* a-Ga–Sb–Te–Se (16 at.% Ga, 13 at.% Sb, 39 at.% Te and 32 at.% Se): ML-r2SCAN+D3 (remark: a learned potential made the glass) predicted band gap Eg excluding band-tail states 1.11 eV